Predictions of a model fitted to DFT for materials that may not exist (not calculations)

CaMnSiS<sub>4</sub> in #4, absolute temperature 300 K; ML-r2SCAN meta-GGA; lattice thermal conductivity without isotope scattering: 1.00 W/(m K)
Cs<sub>4</sub>CdW<sub>3</sub>O<sub>12</sub> in #229; ML-r2SCAN meta-GGA; hole effective mass m<sub>p</sub>*: 2.77 m0
MnHf<sub>3</sub>O<sub>8</sub> in #166, absolute temperature 300 K; ML-r2SCAN+rVV10; lattice thermal conductivity without isotope scattering: 8.8 W/(m K)
CsPtUTe<sub>3</sub> in #63; ML-HSE06 hybrid DFT; estimated E<sub>g</sub>: 0.00 eV
Al<sub>3</sub>SnTe<sub>2</sub>S<sub>3</sub> in #1; ML-HSE06, on the structure from r2SCAN+rVV10; ion-clamped dielectric constant from the HSE06 hybrid functional: 6.65
KH (110)/ilmenite-type CaSnO<sub>3</sub> (01-12) stack; ML-r2SCAN+rVV10 (remark: this method failed a lab check); work of separation (WoS): 1.00 J m-2
junction between In<sub>0.625</sub>Al<sub>0.375</sub>As and Al<sub>0.75</sub>Ga<sub>0.25</sub>As<sub>0.875</sub>P<sub>0.125</sub> grown on AlAs(001); ML-HSE06+SOC (remark: this method failed a lab check); valence-band edge of the first layer above that of the second layer: 0.46 eV
Sr<sub>4</sub>Co<sub>3</sub>NiB<sub>4</sub>C<sub>4</sub> in #129; ML-r2SCAN meta-GGA; intrinsic resistivity at 300 K: 33.0 uOhm cm
SrAs<sub>2</sub>O<sub>6</sub> in #5, temperature: 300; ML-r2SCAN+rVV10; average LTC at 300 K excluding isotope scattering, from r2SCAN Boltzmann transport calculations: 1.92 W/(m K)
a-Zn<sub>0.61</sub>Y<sub>0.39</sub>O<sub>0.77</sub>N<sub>0.28</sub>; ML-r2SCAN+rVV10 (remark: a learned potential made the glass); energy of formation from the elements: -2.10 eV per atom
NiSi (011)/AlF<sub>3</sub> (11-20) contact; ML-r2SCAN+rVV10 with HSE06 band edges (remark: this method failed a lab check); barrier height Φ<sub>Bn</sub>: 2.70 eV
BaGaSnH in #156, Li<sub>Ga</sub>; ML-DD-RSH-CAM (remark: further charges may be stable); (+1/0) thermodynamic transition level above the valence band edge: 0.01 eV